# Neural-network predictions for real and hypothetical materials (not first-principles results)

| Formula | Theory | Unrelaxed work of separation [J/m²] |
|---|---|---|
| 1L MoSi2N4 in contact with TaC(100) | ML-r2SCAN+rVV10 | 0.48 |